Estimated by a model fitted to DFT

Task: estimate the ML-predicted HSE06 result for the 1NN complex of P on the Al sublattice with Mo on the Al sublattice in wurtzite AlN in P63mc (remark: shallow levels aren't counted).
Answer: transition level above valence band (+2/+1) 3.39 eV

Task: estimate the ML-HSE06 result for phosphorus substituting for zirconium paired with silicon replacing a zirconium atom in monoclinic ZrO2 (remark: shallow levels aren't counted).
Answer: -1/-3 thermodynamic level below the CBM 0.31 eV

Task: estimate the ML-HSE06 result for Te on the O sublattice adjacent to interstitial Cu in α-quartz SiO2 (remark: shallow levels aren't counted).
Answer: E_C − ε(+3/+2) 7.47 eV

Task: estimate the ML-predicted r2SCAN result for vacancy-mediated Ag_Si (V_Si partner) in NiSi2 in Fm-3m (fluorite-type).
Answer: energy barrier for diffusion (excluding formation) 1.75 eV

Task: estimate the ML-estimated HSE06 result for the Cu_i-Cu_i complex in diamond cubic Si in Fd-3m (remark: shallow levels aren't counted).
Answer: transition level for +2/+1 relative to the VBM 0.55 eV

Task: estimate the ML-HSE06 result for the Cd_Ga-N_As pair in zinc-blende GaAs.
Answer: stabilization energy of the pair in Cd_Ga(-1) + N_As(0) → Cd_Ga–N_As(-1) 0.49 eV

Task: estimate the ML-r²SCAN result for interstitial vanadium diffusion in HfO<sub>2</sub> in Pca2<sub>1</sub> (polar orthorhombic, charge state 0).
Answer: migration barrier 2.26 eV

Task: estimate the ML-predicted HSE06 result for Nb substituting for Si next to a Zr atom occupying a Si site in hafnon, HfSiO4.
Answer: neutral complex dissociation energy 0.2 eV

Task: estimate the ML-predicted HSE06 result for a nearest-neighbor pair of a F interstitial and a C vacancy in 4H-SiC in P63mc.
Answer: association energy for v_C(0) + F_i(-1) → v_C–F_i(-1) 1.97 eV

Q: What does estimated r2SCAN give for Ta on Ca moving with a neighbouring V_Ca in charge state +1 in CaF2 in Fm-3m (fluorite-type)?
A: The activation energy for migration is 2.94 eV.

Q: What does estimated r2SCAN give for the +6 state of W on interstitial sites in bixbyite In2O3?
A: The migration enthalpy is 1.77 eV.

Task: estimate the estimated HSE06 result for the Lu-on-W substitution and an extra Ni atom between lattice sites on neighbouring sites in 2H-WSe2.
Answer: pair binding energy (Lu_W(-2) + Ni_i(+1) → Lu_W–Ni_i(-1)) 1.09 eV

Q: What does estimated HSE06 give for a beryllium atom at an interstitial site next to an extra, interstitial manganese atom in diamond-cubic Ge in Fd-3m?
A: The defect-pair binding energy for Be_i(0) + Mn_i(+1) → Be_i–Mn_i(+1) is 1.16 eV.

Task: estimate the ML-estimated r2SCAN result for the 0 state of O(i) in MoS2 in P63/mmc (bulk 2H).
Answer: migration barrier 1.5 eV

Q: What does ML-estimated HSE06 give for the C interstitial adjacent to Zn at a site normally held by C in C in Fd-3m?
A: The defect-pair binding energy for Zn_C(+1) + C_i(+1) → Zn_C–C_i(+2) is 6.52 eV.

Q: What does estimated HSE06 give for F at a site normally held by O adjacent to one B atom in place of a host Si atom in ZrSiO4 in I41/amd?
A: The binding energy (positive if they attract) (B_Si(-1) + F_O(+1) → B_Si–F_O(0)) is 1.46 eV.

Q: What does estimated HSE06 give for the 1NN complex of the Li-on-Be substitution with the O monovacancy in wurtzite BeO?
A: The binding energy (positive if they attract) (Li_Be(-1) + v_O(0) → Li_Be–v_O(-1)) is 0.56 eV.

Task: estimate the ML-predicted HSE06 result for substitutional Sn on the Zn site paired with substitutional Sn on the Zn site at nearest-neighbour distance in InGaZnO4 in P2/m (an ordered alloy).
Answer: binding energy (Fermi level at the valence band's top) -1.14 eV

Task: estimate the ML-HSE06 result for a nearest-neighbor pair of zinc on the boron site and tantalum at a boron site in h-BN in P63/mmc (remark: shallow levels aren't counted).
Answer: +1/0 charge-state transition energy above the VBM 3.13 eV

Q: What does surrogate HSE06 give for a single O interstitial in the first coordination shell of a single Be atom replacing Al in α-Al2O3?
A: The binding energy (Fermi level at the valence band's top) is 0.75 eV.

Task: estimate the ML-predicted HSE06 result for an interstitial O atom with one O atom in an interstitial position as its nearest neighbour in wurtzite GaN.
Answer: binding energy when E_F lies at mid-gap 0.85 eV

Task: estimate the ML-predicted r2SCAN result for mobile interstitial N, q = -3 in SnO (tetragonal).
Answer: migration barrier 1.23 eV

Q: What does surrogate HSE06 give for a complex of Si on the Ge sublattice and Ba at a site normally held by Ge at nearest-neighbour separation in rutile GeO2?
A: The energy gain upon Ba_Ge(+1) + Si_Ge(0) → Ba_Ge–Si_Ge(+1) is 0.67 eV.

Task: estimate the ML-HSE06 result for a single Ag atom replacing Ga in the first coordination shell of a single Re atom replacing Ga in beta-Ga2O3 in C2/m.
Answer: complex binding energy, Ag_Ga(0) + Re_Ga(+3) → Ag_Ga–Re_Ga(+3) 0.96 eV

Task: estimate the ML-estimated r2SCAN result for the 0 state of Nb on Ga moving with a neighbouring V_Ga in GaSb in F-43m (zinc-blende).
Answer: rate-limiting migration barrier 1.83 eV

Q: What does ML-estimated HSE06 give for the nearest-neighbour pair of the F_O substitutional defect and the P-on-Ti substitution in rutile TiO2 in P42/mnm?
A: The neutral binding energy is 0.27 eV.

Task: estimate the surrogate HSE06 result for a nearest-neighbor pair of a Cu interstitial and N in place of one O atom in rock-salt MgO.
Answer: binding energy for E_F pinned at mid-gap 1.23 eV

Task: estimate the surrogate HSE06 result for the Ca_Si-Si_O complex in orthorhombic Si2N2O.
Answer: energy lowering upon pairing, Ca_Si(-2) + Si_O(-1) → Ca_Si–Si_O(-3) -0.74 eV

Task: estimate the ML-predicted HSE06 result for Cr replacing a Ge atom next to a Pd_Si substitution in SiGe, ordered as zinc blende (the real alloy is random).
Answer: binding energy (attraction positive) for Cr_Ge(0) + Pd_Si(0) → Cr_Ge–Pd_Si(0) 0.81 eV

Q: What does estimated HSE06 give for the B_Y-N_O pair in cubic Y2O3 (remark: shallow levels aren't counted)?
A: The ε(-2/-3) above the valence band maximum is 5.47 eV.

Q: What does estimated HSE06 give for the first-neighbour pair formed by substitutional Mg on the Si site and Zr on the Si sublattice in β-Si3N4?
A: The binding energy evaluated at mid-gap is 0.06 eV.

Task: estimate the ML-predicted HSE06 result for the interstitial Zn atom in the 0 charge state in AlAs (zinc-blende).
Answer: migration barrier 0.87 eV